Approximate values from a learned model for real and hypothetical materials

- Hf/AlN (000-1): ML-r²SCAN interfacial energy 0.27 J/m^2
- TiSi2/O-terminated diamond (001): ML-r²SCAN interfacial energy -3.87 J/m^2
- VPt2/3C-SiC (001): ML-r²SCAN interfacial energy 1.28 J/m^2
- ZrIr2/AlGaAs2 (110): ML-r²SCAN interfacial energy 0.76 J/m^2
- HfMo2/InP (110): ML-r²SCAN interfacial energy 0.07 J/m^2
- V2C/CdS (000-1): ML-r²SCAN interfacial energy 0.59 J/m^2
- RhGa/ZnO (000-1): ML-r²SCAN interfacial energy 1.43 J/m^2
- Na/β-Ga2O3 (010): ML-r²SCAN interfacial energy -0.42 J/m^2
- TiCu/Si (111), with segregated Ga: ML-r²SCAN interfacial energy -0.18 J/m^2
- PtGe2/Ga2AsP (001): ML-r²SCAN interfacial energy 0.79 J/m^2
- Hf5Sn3/GaN (000-1): ML-r²SCAN interfacial energy 0.12 J/m^2
- NiSb/AlGaAs2 (001): ML-r²SCAN interfacial energy 0.98 J/m^2
- Pt3In on BAs(001): ML-r²SCAN interfacial energy 0.41 J/m^2
- TiRu/GaP (110): ML-r²SCAN interfacial energy 0.98 J/m^2
- TaAl3/CdS (10-10): ML-r²SCAN interfacial energy 0.81 J/m^2
- LaNi3/ZnSe (110): ML-r²SCAN interfacial energy -1.28 J/m^2
- Mo2N/4H-SiC (0001): ML-r²SCAN interfacial energy 1.08 J/m^2
- Nb3Ge on CdSe(0001): ML-r²SCAN interfacial energy 0.27 J/m^2
- PtGe2/Si (001), with segregated C: ML-r²SCAN interfacial energy 0.76 J/m^2
- LaH2 on 3C-SiC(110): ML-r²SCAN interfacial energy 1.68 J/m^2
- Ni3B/ZnTe (001): ML-r²SCAN interfacial energy 1.37 J/m^2
- V5Si3 on AlP(001): ML-r²SCAN interfacial energy 1.57 J/m^2
- ZrOs/AlGaAs2 (001): ML-r²SCAN interfacial energy 0.71 J/m^2
- Nb3Ga2/AlAs (001): ML-r²SCAN interfacial energy 1.09 J/m^2
- Ni3Sn4 on β-Ga2O3(001): ML-r²SCAN interfacial energy 1.37 J/m^2
- NbRh/O-terminated diamond (111): ML-r²SCAN interfacial energy -4.00 J/m^2
- VH2/β-Ga2O3 (100): ML-r²SCAN interfacial energy 0.94 J/m^2
- WN/Ga2AsSb (001): ML-r²SCAN interfacial energy -1.02 J/m^2
- YB12 on AlGaN2(0001): ML-r²SCAN interfacial energy 0.47 J/m^2
- RhPb/Si (001), with segregated Ca: ML-r²SCAN interfacial energy -0.65 J/m^2
- NiSi/AlSb (110): ML-r²SCAN interfacial energy 1.05 J/m^2
- SrGe on InAlP2(110): ML-r²SCAN interfacial energy -0.20 J/m^2